Neural-network predictions for known or invented materials (not simulated directly):

ML-HSE06 run on (001)-oriented barium copper sulfur fluoride surface in P4/nmm, from the bulk band edges finished: E_vac − E_CBM = 1.52 eV
ML-HSE06 run on (110)-oriented Sb3O4F surface in P2/c, from the bulk band edges finished: E_vac − E_CBM = 2.32 eV
ML-HSE06 run on ScO(OBr) in P2_1/m, (10-1) surface, from the bulk band edges finished: E_vac − E_CBM = 3.71 eV
ML-HSE06 run on (20-1)-oriented Rb2Y4Cu4Te9 surface in C2/m, from the bulk band edges finished: E_vac − E_CBM = 3.31 eV
ML-HSE06 run on (111)-oriented Rb4Si11Te3O33 surface in P-1, from the bulk band edges finished: E_vac − E_CBM = 2.66 eV
ML-HSE06 run on (100)-oriented Rb2CdSiSe2S2 surface in C2, from the bulk band edges finished: E_vac − E_CBM = 2.14 eV
ML-HSE06 run on (010)-oriented Mg4V3O7 surface in C2/m, from the bulk band edges finished: E_vac − E_CBM = -0.35 eV
ML-r2SCAN run on (110)-oriented ZrSi2O6 surface in C2/c, from the bulk band edges finished: E_vac − E_CBM = 1.80 eV